Machine-learning estimates for known or invented materials (not simulated directly):

ML-r2SCAN on a learned potential's paths gives W migration by the interstitial mechanism in NbV3W in C2/m (path: the easiest) a diffusion barrier of 0.52 eV.
ML-r2SCAN on a learned potential's paths gives magnesium vacancy (V_Mg) diffusion in magnesium molybdate in I4₁/a, No. 88 (ion charge: 2, path: the easiest) a diffusion barrier of 1.50 eV.
ML-HSE06 on a learned potential's paths predicts that O migration by the vacancy mechanism in Ca2TiO4 in Pbam (charge: -2, path: the easiest) has a diffusion barrier of 0.52 eV.
ML-r2SCAN on a learned potential's paths gives Hf migration by the vacancy mechanism in Hf2Rh2Al in C2/c (path: the easiest) a diffusion barrier of 1.57 eV.
ML-r2SCAN on a learned potential's paths gives antimony vacancy (V_Sb) diffusion in BaSr₂Sb₂O₈ in R3̄m, No. 166 (ion charge: 2, path: the easiest) a diffusion barrier of 1.40 eV.
ML-r2SCAN on a learned potential's paths predicts that zinc vacancy (V_Zn) diffusion in dizinc stannate in P4₁22, No. 91 (ion charge: 2, path: the easiest) has a diffusion barrier of 0.33 eV.
ML-r2SCAN on a learned potential's paths predicts that gold vacancy (V_Au) diffusion in Au₂CdSiTeSe₃ in P1, No. 1 (ion charge: 1, path: the easiest) has a diffusion barrier of 0.76 eV.
ML-r2SCAN on a learned potential's paths gives calcium vacancy (V_Ca) diffusion in Ca₃Ga in Pnma, No. 62 (path: the easiest) a diffusion barrier of 0.30 eV.
ML-r2SCAN on a learned potential's paths gives yttrium vacancy (V_Y) diffusion in YPS in P2₁/c, No. 14 (ion charge: 3, path: the easiest) a diffusion barrier of 1.67 eV.
ML-r2SCAN on a learned potential's paths predicts that hafnium vacancy (V_Hf) diffusion in Hf₂TiN₄ in I4̄2d, No. 122 (ion charge: 3, path: the easiest) has a diffusion barrier of 2.58 eV.
ML-r2SCAN on a learned potential's paths gives sulfur vacancy (V_S) diffusion in dilanthanum trisulfide in P3̄m1, No. 164 (ion charge: -2, path: the easiest) a diffusion barrier of 0.86 eV.
ML-r2SCAN on a learned potential's paths predicts that migration of the potassium interstitial in potassium metaniobate in R3c, No. 161 (ion charge: 1, path: the easiest) has a diffusion barrier of 0.30 eV.
ML-r2SCAN on a learned potential's paths predicts that phosphorus vacancy (V_P) diffusion in Y₆P₆Pb₃W₂N₂₂ in Cmc2₁, No. 36 (ion charge: 3, path: the easiest) has a diffusion barrier of 2.96 eV.
ML-r2SCAN on a learned potential's paths predicts that oxygen vacancy (V_O) diffusion in CsRbSiGe₃O₉ in P6₃, No. 173 (ion charge: -2, path: the easiest) has a diffusion barrier of 0.78 eV.
ML-HSE06 on a learned potential's paths predicts that oxygen vacancy (V_O) diffusion in Sr₂CaTi₄CuO₁₂ in P4/mmm, No. 123 (ion charge: -2, path: the easiest) has a diffusion barrier of 0.53 eV.
ML-HSE06 on a learned potential's paths gives migration of the lithium interstitial in LiZn₂GaSe₄ in I4̄2m, No. 121 (ion charge: 1, path: the easiest) a diffusion barrier of 0.46 eV.
ML-r2SCAN on a learned potential's paths gives O migration by the vacancy mechanism in CsBa4Cd4AgO8 in Cm (path: the easiest) a diffusion barrier of 0.78 eV.
ML-r2SCAN on a learned potential's paths predicts that antimony vacancy (V_Sb) diffusion in Sb₃Sn in P6₃/mmc, No. 194 (path: the easiest) has a diffusion barrier of 0.43 eV.
ML-r2SCAN on a learned potential's paths predicts that Fe migration by the vacancy mechanism in FeNpO4 in Pbcn (charge: 3, path: the easiest) has a diffusion barrier of 1.50 eV.
ML-r2SCAN on a learned potential's paths gives iridium vacancy (V_Ir) diffusion in Al₂InGa₂SnIr₄ in P4/mbm, No. 127 (path: the easiest) a diffusion barrier of 2.68 eV.
ML-r2SCAN+rVV10 on a learned potential's paths predicts that Li migration by the vacancy mechanism in Li2RuSNI5 in Pnma (charge: 1, path: the easiest) has a diffusion barrier of 0.53 eV.
ML-HSE06 on a learned potential's paths gives migration of the fluorine interstitial in magnesium difluoride in P4₂/mnm, No. 136 (ion charge: -1, path: the easiest) a diffusion barrier of 0.02 eV.
ML-r2SCAN+U on a learned potential's paths predicts that manganese vacancy (V_Mn) diffusion in Mn₃Re₉O₂₀ in P1, No. 1 (ion charge: 2, path: the easiest) has a diffusion barrier of 1.34 eV.
ML-r2SCAN on a learned potential's paths predicts that palladium vacancy (V_Pd) diffusion in Pd₂P in Pnnm, No. 58 (path: the easiest) has a diffusion barrier of 0.79 eV.
ML-r2SCAN+rVV10 on a learned potential's paths gives S migration by the interstitial mechanism in BaCuInS3 in Cmcm (path: the easiest) a diffusion barrier of 0.44 eV.
ML-r2SCAN on a learned potential's paths predicts that nitrogen vacancy (V_N) diffusion in AlCr₄N₃ in P6₃/mmc, No. 194 (path: the easiest) has a diffusion barrier of 2.29 eV.
ML-HSE06 on a learned potential's paths predicts that copper vacancy (V_Cu) diffusion in BaCu₅SiP₁₁ in R3m, No. 160 (ion charge: 1, path: the easiest) has a diffusion barrier of 1.12 eV.
ML-r2SCAN on a learned potential's paths gives nitrogen vacancy (V_N) diffusion in Ti₂CN in P4/mmm, No. 123 (path: the easiest) a diffusion barrier of 4.22 eV.
ML-r2SCAN on a learned potential's paths predicts that strontium vacancy (V_Sr) diffusion in Sr₆Al₇O₁₆ in I4̄3d, No. 220 (path: the easiest) has a diffusion barrier of 1.70 eV.
ML-HSE06 on a learned potential's paths gives lanthanum vacancy (V_La) diffusion in Ba₂La₂O₅ in P3̄m1, No. 164 (ion charge: 3, path: the easiest) a diffusion barrier of 1.88 eV.
ML-r2SCAN on a learned potential's paths gives Al migration by the vacancy mechanism in Tb4HfAl15 in R-3m (path: the easiest) a diffusion barrier of 0.60 eV.
ML-HSE06 on a learned potential's paths gives Zn migration by the vacancy mechanism in Hf6Zn9B3N17 in P1 (charge: 2, path: the easiest) a diffusion barrier of 1.24 eV.